Approximate values from a learned model for known or invented materials

With ML-HSE06 + SOC, we obtain for a HgxMg1−xTe (x = 0.6875)/ZnxCd1−xTe (x = 0.8125) heterostructure on MgTe(110) (remark: this method failed a lab check) a VBO (Hg0.6875Mg0.3125Te − Zn0.8125Cd0.1875Te) of 0.1 eV.